Learned estimates of DFT results for materials that may not exist.

1. a-Si0.2As0.23Se0.57: ML-r²SCAN+D3 (remark: a learned potential made the glass) energy of formation per atom -0.22 eV/atom
2. LiErSe2 (01-18) (R-3m), from the bulk band edges: ML-r²SCAN (remark: 4f levels left out) VBM depth below vacuum 5.37 eV
3. CaEu19Ti2Fe4 (P4/mmm): ML-r²SCAN predicted energy band gap 0.00 eV
4. TlPo (Fm-3m): ML-HSE06+D3 predicted energy band gap 0.00 eV
5. In2Se2S (I41md), N on Se's site: ML-r²SCAN+rVV10 with HSE06 band edges (remark: further charges may be stable) (+/0) level relative to the valence band maximum 0.55 eV
6. Li5Nd4Si4O16F (I-4): ML-r²SCAN+rVV10 ΔE_f -3.26 eV/atom
7. BiMnInO5 (Pbam): ML-r²SCAN+rVV10 compression modulus 165 GPa
8. Hf9Ti2Ge5O32 (P2): ML-r²SCAN high-frequency dielectric constant ε_∞ 4.65
9. InS3 (P-42_1m): ML-G0W0 with spin-orbit coupling predicted energy band gap 2.48 eV
10. LiBe2GaTe4 (I-42m): ML-r²SCAN electronic contribution to the dielectric constant from r2SCAN 7.00
11. Hf (P63/mmc), dilute Ge solute: ML-r²SCAN enthalpy of solution from the pure element -0.63 eV
12. BaAgAl (P2_1/c): ML-r²SCAN ΔE_f -0.27 eV/atom
13. Dy4PtGa12 (Im-3m), neutral missing Pt atom (VPt), μ_Pt at the Pt-rich limit: ML-r²SCAN E_f 3.24 eV
14. La3Sc14Al6In6Si3Ag12 (R-3m): ML-r²SCAN ΔE_f -0.50 eV/atom
15. ZnGa4As4S (R3m), O substitutional on As (OAs), under the most favorable growth conditions for the defect: ML-r²SCAN with HSE06 band edges (remark: further charges may be stable) midgap formation energy 1.96 eV
16. AgPtBi2 (Cmcm): ML-r²SCAN+rVV10 elastic shear modulus 20.2 GPa